Throughout this document, values are a machine-learned model's estimates of what the named functional would produce, not calculations or measurements. Some random noise has been added.

The relaxed separation energy per unit area that ML-estimated r2SCAN+rVV10 assigns to Al3Sc(111) on Ta2C(0001) with an amount of carbon equivalent to 0.56 ML where the two meet (remark: this method has passed no lab check, and failed one on pairs that react) is about 4.5 J/m².
The ML-estimated DFT (r2SCAN) result for the interfacial segregation energy (energy at the preferred interface site, taking the semiconductor interior as zero) of phosphorus occupying one Si site at the interface between Pt2Ge and Si(111) (remark: an idealized interface) is -0.7 eV.
The binding energy (neutral pair from neutral constituents, positive means attraction) that ML-estimated hybrid DFT (HSE06) assigns to the Au$_{Si}$-Sn$_{Ge}$ complex in zinc-blende Si$_{0.5}$Ge$_{0.5}$ (F-43m, an ordered alloy) is 0.4 eV.
Modelling Ag(111) deposited over an amount of carbon equivalent to 0.57 ML on C-terminated WC(0001) (remark: this method has passed no lab check, and failed one on pairs that react) with ML-estimated r2SCAN+rVV10, one finds that the relaxed separation energy per unit area is about 0.72 J/m².
According to ML-estimated hybrid DFT (HSE06), the interstitial trapping energy (energy before capture minus energy after, neutral charge states throughout) for the defect in α-Ge made by adding an extra sodium atom between lattice sites to a vacant site bordered by two Al in substitutional positions equals 1.60 eV.
Checked the ML-estimated hybrid DFT (HSE06) binding energy (positive if they attract) (between neutral defects) for the (Fe_i + As_O) complex in rutile titania and got 1.30 eV.
Modelling P on Ge's site next to W on Si's site in zinc-blende SiGe (F-43m, an ordered alloy) with ML-estimated hybrid DFT (HSE06), one finds that the complex binding energy (positive = bound) for neutral pair from neutral constituents is about 1.6 eV.
